According to ML-r2SCAN with hybrid band edges, amorphous Zr0.9La0.1O1.95 on InGaSb2 (remark: a learned potential made the glass; this method failed a lab check) has an electron barrier of 2.5 eV.

At the ML-r2SCAN meta-GGA level, PtCo3 [#123] shows a bulk modulus of 221 GPa.

At the ML-r2SCAN meta-GGA level, the a-SiO2/a-HfO2 interface with Ba–Ca oxide interlayer (cation ratio 75:25) (remark: a learned potential made the glass; this method failed a lab check; the HfO2 is largely crystalline) shows a threshold shift of -1.28 V.

At the ML-r2SCAN with hybrid band edges level, amorphous Tm0.8Tb0.2O1.5 on SiGe3 (remark: a learned potential made the glass; this method failed a lab check; 4f levels left out) shows an electron barrier of 2.3 eV.

According to ML-r2SCAN meta-GGA, crystalline AgPt on amorphous Al2O3 (remark: a learned potential made the glass; this method failed a lab check) has an effective work function of 5.0 eV.

At the ML-r2SCAN meta-GGA level, crystalline V3Pt on amorphous ZrO2 (remark: a learned potential made the glass) shows a unrelaxed work of separation of 3.8 J/m².

At the ML-HSE06 hybrid DFT level, Ag on Cd's site in CsCdBr3 [P63/mmc] (remark: further charges may be stable) shows a transition level above valence band (+1/0) of 0.3 eV.

According to ML-r2SCAN with HSE06 band edges, a Mn-on-Sc substitution in Sc4C3 [#220] (optimal growth conditions for forming the defect) (remark: further charges may be stable) has a formation energy with Fermi level in mid gap of 1.1 eV.

According to ML-HSE06 on a learned potential's paths, Cu migration by the interstitial mechanism in CaYCuTe2S [Cmcm] (charge: 1, path: the easiest) has a migration barrier of 0.3 eV.

According to ML-DFT (PBEsol), Sn7Zn3Nb7Ti18 [#13] has a shear modulus of 55 GPa.

At the ML-r2SCAN meta-GGA level, a dilute Cu solute in Y [P63/mmc] shows a heat of solution from its element of 0.5 eV.

According to ML-r2SCAN+rVV10 with HSE06 band edges, the MoO3(100)/Ca4P2O(101) interface has a valence offset (film less substrate) of -2.7 eV.

According to ML-HSE06 hybrid DFT, MnMg3Ca6Se5S5 [#31] has an estimated band gap of 3.1 eV.

According to ML-HSE06 + SOC, the interface of Ga0.9375Al0.0625As with Mg0.9375Hg0.0625S, (110) orientation, at the in-plane lattice constant of Ge (remark: this method failed a lab check) has a hole barrier from the first layer into the second of 2.3 eV.

At the ML-r2SCAN meta-GGA level, an isolated As impurity in Ga [#217] shows a heat of solution from its element of 0.4 eV.

At the ML-HSE06 hybrid DFT level, Ti3Cd2O8 [#114] shows an electronic permittivity of 4.7.

According to ML-r2SCAN meta-GGA, the Fe12GaInBe2(001) surface [#6] has a surface energy of 1.6 J/m².

According to ML-r2SCAN meta-GGA, Zn2Ni3SbO8 [R-3m] has a bulk modulus of 180 GPa.

At the ML-r2SCAN meta-GGA level, Zn6MoNb2 [#156] shows a bulk modulus of 158 GPa.

According to ML-r2SCAN meta-GGA, amorphous ZrO2 covered by Mg3Bi (remark: a learned potential made the glass; this method failed a lab check) has an effective work function of 3.5 eV.

According to ML-r2SCAN+rVV10 with HSE06 band edges, the SrO(100)/Cu3TaS4(100) interface, lattice match 2 has a valence offset (film less substrate) of -0.1 eV.

At the ML-r2SCAN+rVV10 level, C4H6CuN8 [#14] shows a mean electron mass of 20 electron masses.

At the ML-HSE06 hybrid DFT level, the SrCO3(011) surface [#62] (from the bulk band edges) shows an ionization potential of 6.4 eV.

At the ML-r2SCAN meta-GGA level, Al3Si6Ni5 [#123] shows an energy of formation of -0.4 eV per atom.